Estimates, from a fitted model

For each compound: ML-estimated Debye temperature [kelvin]; ML-estimated polycrystalline bulk modulus [GPa]; ML-estimated volume per atom V₀ [Å³]
Ir0.93Te1.99Se0.01: 223, 103, 23.6
Ni3In14: 200, 61, 22.4
SnCu2: 289, 103, 15.44
Ta0.56Nb0.24CoSb: 334, 149, 17.82
Cd6BaGeTe6Se3: 163, 33.5, 31.2
Yb5GeSe4: 232, 61, 24.8
Ho2Bi: 192, 63, 28.2
Rb2AgTeO6: 253, 47.9, 16.10